About these data: all values are estimated by a machine-learned model of the named method and are neither calculated nor measured. Some random noise has been added.

The ML-HSE06 neutral-pair binding energy for Mo substituting for Ga adjacent to the Na interstitial in InGaAs2 is 0.3 eV.
Modelling the nearest-neighbour pair of a vacancy left by a missing O atom and Cd occupying one In site in In2O3 (Ia-3) with ML-HSE06, one finds that the pair binding strength (energy by which the neutral pair lies below its separate neutral constituents) is 2.8 eV.
If you need the neutral-state binding energy for one Pd atom in an interstitial position with B on the Hf sublattice as its nearest neighbour in monoclinic HfO2, ML-HSE06 gives 6.0 eV.
The short answer is that the ML-HSE06 pairwise binding energy for B at an interstitial site immediately neighbouring a single Mn atom replacing Zr in monoclinic ZrO2 (remark: all defects neutral) is about 4.94 eV.
The ML-HSE06 data give the pairwise binding energy for the 1NN complex of an extra Ru atom between lattice sites with As at a site normally held by Hf in HfO2 (P21/c) (remark: all defects neutral) as about 1.91 eV.
For the association energy (energy released on pairing, with all species neutral) of Li at an interstitial site next to Ge at a site normally held by Ga in In0.5Ga0.5As, with In and Ga in alternate (001) planes (the real alloy is mostly random), ML-HSE06 yields about 0.0 eV.
The predicted association energy (energy released on pairing, with all species neutral) for zinc-blende ZnSe in which the Zn monovacancy has captured an extra Cr atom between lattice sites, using ML-HSE06, is 5.5 eV.
The table lists the ML-HSE06 pair binding energy for the nearest-neighbour configuration of the Hf adatom and one Hf atom in place of a host W atom in monolayer WSe2 (remark: all defects neutral) as about 1.6 eV.
Using ML-HSE06, we find that the binding energy for substitutional F on the Sb site directly beside Na on the Ga sublattice in zinc-blende GaSb (remark: all defects neutral) is 2.8 eV.
As for the V_Te defect and substitutional Sn on the Zn site on neighbouring sites in zinc-blende ZnTe, the binding energy (neutral pair relative to its separate neutral parts, positive if bound) with ML-HSE06 comes out at about 1.93 eV.
[ML-HSE06] The defect-defect binding energy for P occupying one Al site and one La atom in place of a host Al atom on neighbouring sites in zinc-blende AlAs (remark: all defects neutral) is 0.2 eV.
Result for substitutional Pd on the Al site and the Al vacancy in adjacent positions in the wurtzite AlN lattice, ML-HSE06 level, binding energy (neutral pair relative to its separate neutral parts, positive if bound): 1.2 eV.
Note on Pt occupying one Cd site in the first coordination shell of Al at a site normally held by Cd in CdTe: neutral-pair binding energy with ML-HSE06 is 0.5 eV.
The entry for interstitial Cu directly beside Ga occupying one Cd site in CdTe records the ML-HSE06 neutral-state binding energy as 0.36 eV.
The ML-HSE06 data give the pairing energy (isolated neutral defects minus neutral pair, positive if bound) for substitutional Li on the In site immediately neighbouring a single Bi atom replacing As in InGaAs2 as 0.4 eV.
The table lists the ML-HSE06 pair binding energy for a pair of adjacent defects in TiO2 (P42/mnm) comprising Na occupying one Ti site and a single Cr interstitial (remark: all defects neutral) as 5.8 eV.
For the complex binding energy (sum of the two neutral formation energies minus that of the neutral pair) for θ-Al2O3 with Se substituting for O sitting right next to a single Hf interstitial, the ML-HSE06 value is -0.6 eV.
